README: all listed values are machine-learned estimates of what the stated method would give and should not be cited as calculations or measurements. Some random noise has been added.

Note that the ML-predicted HSE06 pair binding energy (energy of the isolated neutral defects minus that of the neutral pair) for monolayer MoSe2 containing Ba at a site normally held by Mo and Cu on the Mo sublattice as nearest neighbours is 1.47 eV.
As for a complex of substitutional Te on the S site and As at a site normally held by Zn at nearest-neighbour separation in zinc-blende ZnS, the binding energy (energy released when two neutral defects form a neutral pair) with ML-predicted HSE06 comes out at about 0.5 eV.
System: an extra W atom between lattice sites and one Mn atom in an interstitial position in adjacent positions in the Al2O3 (R-3c) lattice (remark: all defects neutral); functional: ML-predicted HSE06; defect-pair binding energy: about 0.3 eV.
With exchange and correlation described by ML-predicted HSE06, the association energy (energy released on pairing, with all species neutral) for a pair of adjacent defects in AlN comprising the V_Al defect and the P-on-N substitution is about 5.2 eV.
The ML-predicted HSE06 prediction for the neutral-pair binding energy (positive when the pair is more stable than its separate neutral parts) of one Ti atom in an interstitial position paired with Li occupying one Ga site at nearest-neighbour distance in In0.5Ga0.5As, with In and Ga in alternate (001) planes (the real alloy is mostly random) is 2.1 eV.
What does ML-predicted HSE06 give for the binding energy (neutral pair relative to its separate neutral parts, positive if bound) of the La-on-Zr substitution with the Zn interstitial as its nearest neighbour in ZrO2 (P21/c)? about 4.77 eV.
Applied to α-Al2O3 with Au at an interstitial site sitting right next to Co occupying one Al site, ML-predicted HSE06 gives the neutral complex binding energy as about 1.6 eV.
The ML-predicted HSE06 prediction for the pair binding energy (energy of the isolated neutral defects minus that of the neutral pair) of substitutional C on the O site next to the S-on-O substitution in hexagonal La2O3 is about 0.1 eV.
At the ML-predicted HSE06 level, the defect-pair binding energy (all species neutral, positive for attraction) for a defect pair in monolayer MoSe2 with the Te-on-Se substitution next to Sb at a site normally held by Se is 0.76 eV.
